# ML estimates for materials that may not exist

## interface of Ga0.9375Al0.0625Sb with In0.25Ga0.75As0.3125Sb0.6875 (substrate: AlAs0.375Sb0.625(001))
ML-HSE06 with spin–orbit coupling results
remark: this method failed a lab check
CBO (In0.25Ga0.75As0.3125Sb0.6875 − Al0.0625Ga0.9375Sb): -0.5 eV